Surrogate-model predictions

surrogate HSE06 run on β-Si3N4, gallium in place of one nitrogen atom next to scandium on the silicon site finished: binding energy (positive if they attract) (Ga_N(-1) + Sc_Si(-1) → Ga_N–Sc_Si(-2)) = -0.48 eV